Neural-network predictions for materials that may not exist

With ML-r2SCAN with HSE06 band edges, we obtain for I on Te's site in FeTe2 (Pnnm) (remark: further charges may be stable) a (0/+) CTL above the VBM of 0.63 eV. With ML-HSE06, we obtain for amorphous YSiOxNy (Y:Si = 68:32, O:N = 62:38) (remark: a learned potential made the glass) a predicted gap with tail states of 3.85 eV. Calculations on MgZnMn4S8 (R3m) with ML-HSE06 yield a predicted band-gap energy of 0.00 eV. With ML-r²SCAN, we obtain for Sc₅RhPt₂ (Pbam) a heat of formation of -0.98 eV/atom. With an ML model of the study of adsorption in HSE06+D4 (starting from r2SCAN's structures), we obtain for an Ag₂MgSiS₄(001) slab (I4̄2m) a CO adsorption energy (HSE06+D4) of -0.34 eV. With an ML model of a learned potential, we obtain for amorphous Ge₀.₄₁Te₀.₂₉Se₀.₃ a ρ of 4.88 g/cm³. Calculations on 1L-α-In₂Se₃ (octahedral In down)/Pd(111) with ML-r2SCAN+rVV10 yield an ideal work of separation (unrelaxed) of 1.64 J/m². With ML-r²SCAN, we obtain for the (010) surface of BaMg3Zn2Se6 (P-1) an E_surf of 0.38 J/m². Calculations on a Ti₅HfC₃(101̄1) slab (P3̄m1) with ML-r²SCAN yield an E_surf of 2.31 J/m². Calculations on As in Al at 850 K with ML-r²SCAN yield a grain-boundary segregation free energy ΔG_seg of -0.46 eV. With ML-r²SCAN, we obtain for HfRh₆La₅ (Cmmm) a modulus of elasticity in shear of 20.3 GPa. Calculations on ZnMn4Se8 (F-43m) with ML-r²SCAN (remark: without LO-TO splitting) yield a highest phonon wavenumber at q = 0 (without LO–TO splitting) of 260 cm-1. Calculations on monolayer PtTe2 on W(100) with ML-r2SCAN+rVV10 with HSE06 band edges (remark: this method failed a lab check) yield an n-type barrier height of 1.22 eV. With ML-r2SCAN+rVV10, we obtain for a Rb₂S₂(110) slab (Pbam) (from the bulk band edges) a valence band maximum below the vacuum level of 2.87 eV. With ML-r2SCAN+rVV10, we obtain for NaTlB₂Br₈ (R3̄) a predicted band-gap energy of 4.76 eV. With ML-r2SCAN, quasi-harmonic to first order, we obtain for Sc₅VB₂C₂ (Cm) a r2SCAN-calculated average linear thermal expansivity at T = 300 K of 7.4 ppm/°C. With ML-r2SCAN+rVV10, we obtain for a KW₂O₆F(001) slab (C2) an E_surf of 0.32 J/m². With ML-HSE06, we obtain for KSc12(NH)(NH2)5F30 (P1) a predicted band-gap energy of 4.92 eV. With ML-r2SCAN+rVV10 with HSE06 band edges, we obtain for BaO(110) covered by Pt(111) an n-type barrier height of 1.52 eV. Calculations on In₂AgAs₇Se₂S₁₅ (C2/c) with ML-r²SCAN yield an ε_elec from r2SCAN of 7.65. Calculations on Mg₂CuSe₃ (I4̄m2) with ML-DD-r2SCANH with spin-orbit coupling yield a predicted band-gap energy of 1.19 eV. Calculations on a V_{Cs} center in Cs₄CrSe₄ (P4₂/nmc) with ML-r2SCAN+rVV10 with HSE06 band edges (remark: further charges may be stable) yield a (0/+) CTL above the VBM of 0.26 eV. Calculations on Y₅Sn₃/c-BN(001) with ML-r2SCAN with HSE06 band edges (remark: this method failed a lab check) yield an n-type barrier height of 3.26 eV. With ML-r²SCAN, we obtain for YTiRuRh (F4̄3m) an ωp of 3.08 eV.